In place of calculations or measurements, all entries below give a machine-learned model's estimate of what the named method would yield. Some random noise has been added.

For the Al(001)/Ti-terminated TiB₂(0001) boundary decorated with O at 0.17 monolayer coverage (remark: this method has passed no lab check, and failed one on pairs that react), the film-substrate work of separation (including relaxation, with the impurity remaining on the surface where it is more stable) at the surrogate r2SCAN+rVV10 level of theory is about 3.4 J m⁻².
In this work, the relaxed adhesion energy (work per area to split the interface, minimized over which surface keeps the impurity) for the Pt(111)/YOF(0001) boundary decorated with 1.2e15 F atoms per square centimetre (remark: this method failed a lab check: a work of adhesion's change between two substrates) at the surrogate r2SCAN+rVV10 level is about 0.96 J m⁻².
In the case of the Pb(001)/TiO2-terminated SrTiO₃(001) junction incorporating an amount of H equivalent to 1.78 ML (remark: not checked against measurements), the work of separation after relaxation from surrogate r²SCAN is 0.01 J m⁻².
Based on surrogate r²SCAN, the relaxed work of adhesion for an overlayer of Y(0001) on Ta₂C(011̄1) with 5.7 atoms of Al per square nanometre at the buried interface (remark: not checked against measurements) is estimated at about 2.8 J m⁻².
The surrogate r²SCAN result for the relaxed separation work of a film of Pd(001) on C-terminated WC(0001) with Cl at 1/3 monolayer coverage at the interface (remark: not checked against measurements) is 1.9 J m⁻².
Density functional theory with surrogate r²SCAN puts the film-substrate work of separation (including relaxation, with the impurity remaining on the surface where it is more stable) for Sb(0001)/Ti-terminated Ti₂SnC(0001) with a sheet density of 6.8e14 C atoms per cm² between film and substrate (remark: not checked against measurements) at 0.7 J m⁻².
The surrogate r2SCAN+rVV10 value of the relaxed work of separation (impurity left on the energetically preferred surface) for an interface holding an amount of Cl equivalent to 1.83 ML between Bi(0001) and Mo-terminated SrMoO₃(001) (remark: this method has passed no lab check, and failed one on pairs that react) is about 1.1 J m⁻².
For the Mg(0001)/MgO(001) interface with a sheet density of 5.2e14 F atoms per cm² (remark: not checked against measurements), the surrogate r²SCAN impurity-modified work of separation is about 0.30 J m⁻².
Method: surrogate r²SCAN; property: relaxed work of separation (impurity left on the energetically preferred surface); structure: VB(101) coated with Au(111), with P at an areal density of 11.8 nm^-2 at the boundary (remark: not checked against measurements); value: 0.5 J m⁻².
System: Ni(001) on SrO-terminated SrTiO₃(001) with S at a coverage of 0.62 ML trapped beneath the film (remark: not checked against measurements); functional: surrogate r²SCAN; work of separation (relaxed, with the impurity staying on whichever surface gives the lower energy): 0.4 J m⁻².
With exchange and correlation described by surrogate r²SCAN, the work of separation for the Os(0001)/β-gallia-type Ga₂O₃(100) stack with an amount of Cr equivalent to 0.56 ML between the layers (remark: not checked against measurements) is 1.8 J m⁻².
The table lists the surrogate r²SCAN interfacial work of separation (both surfaces relaxed, impurity retained by the one that binds it more strongly) for B-terminated TaB₂(0001) covered first with Ti at a coverage of 0.62 ML and then with Cu(111) (remark: not checked against measurements) as 3.8 J m⁻².
The surrogate r²SCAN prediction for the relaxed separation energy per unit area of Fe(110) on Ni₂B(101) with 3.9e14 atoms/cm² of H where the two meet (remark: not checked against measurements) is about 3.6 J m⁻².
Note that the surrogate r²SCAN work of adhesion (energy per area to part the interface into relaxed surfaces, leaving the impurity where the energy is lower) for PdCoO₂(011̄2) coated with Pt(001), with 4.4 atoms of Cr per square nanometre at the boundary (remark: not checked against measurements) is 2.1 J m⁻².
The entry for the Au(111)/VSi₂(0001) junction incorporating S at a dose of 9.4e14 cm^-2 (remark: not checked against measurements) records the surrogate r²SCAN interfacial work of separation as about 0.5 J m⁻².
In this work, the interfacial work of separation for the Sn(100)/baddeleyite-type HfO₂(001) junction incorporating 1 ML of F (remark: this method failed a lab check: a work of adhesion's change between two substrates) at the surrogate r2SCAN+rVV10 level is 1.8 J m⁻².
